# A fitted model's guesses

compound, symmetry, theory, Young's modulus [GPa]
Ca11ZnW2O12F12, P1, ML-r²SCAN+rVV10, 130